# Values estimated by a neural network for materials that may not exist (not first-principles results)

## WNi4 on diamond(111)
ML-r²SCAN results
interface energy per unit area: 3.32 J m-2

## Y$_5$Ge$_3$ on a SiGe (001) substrate
ML-r²SCAN results
interface energy per unit area: 0.19 J m-2

## TiAl$_2$ on an InAlP$_2$ (110) substrate
ML-r²SCAN results
interface energy per unit area: 0.86 J m-2

## Ta$_3$B$_4$ on an InP (110) substrate
ML-r²SCAN results
interface energy per unit area: 1.62 J m-2

## PdGe on a Cd$_2$SeTe (001) substrate
ML-r²SCAN results
interface energy per unit area: 0.78 J m-2

## CoAl on BAs(110)
ML-r²SCAN results
interface energy per unit area: 1.78 J m-2

## Ta$_2$B on an InGaP$_2$ (110) substrate
ML-r²SCAN results
interface energy per unit area: 1.00 J m-2

## La$_3$Se$_4$ on a Ge (111) substrate
ML-r²SCAN results
interface energy per unit area: 0.60 J m-2

## ScAl$_3$ on a 6H-SiC (0001) substrate
ML-r²SCAN results
interface energy per unit area: 1.63 J m-2

## Ni$_5$Ga$_3$ on an AlN (000$\bar{1}$) substrate
ML-r²SCAN results
interface energy per unit area: 2.12 J m-2

## Fe$_5$Si$_3$ on an AlGaN$_2$ (000$\bar{1}$) substrate
ML-r²SCAN results
interface energy per unit area: 2.45 J m-2

## ScRh on CdSe(0001)
ML-r²SCAN results
interface energy per unit area: -0.10 J m-2